| formula | space group | method | plasma energy [eV] |
|---|---|---|---|
| Nb3 Sn1 V8 | P3m1, #156 | ML-r2SCAN meta-GGA | 2.4 |